Task: estimate the ML-r²SCAN result for AlN6Sn in No. 18.
Answer: total (electronic + ionic) dielectric constant 8.3

Task: estimate the ML-r²SCAN, with HSE06's ε∞ result for LiAcOTe in No. 129.
Answer: total (electronic + ionic) dielectric constant 14.8

Task: estimate the ML-r²SCAN result for Cs3PdF6 in P4/mnc.
Answer: total (electronic + ionic) dielectric constant 7.1

Q: What does ML-r²SCAN and r²SCAN+rVV10 give for Be5H2Se4 in No. 82?
A: The total (electronic + ionic) dielectric constant is 7.3.